Surrogate-model predictions

We ran ML-r2SCAN+rVV10 on a P6_3/mmc AlTi4N3(0001)/R-3m RbHoS2(0001) junction (remark: this method failed a lab check: work of separation) and found that its work of separation is 0.39 J/m².
We ran ML-r2SCAN+rVV10 on an Im-3m Nb(100)/Fm-3m KH(100) junction (remark: this method failed a lab check: work of separation) and found that its work of separation is 0.83 J/m².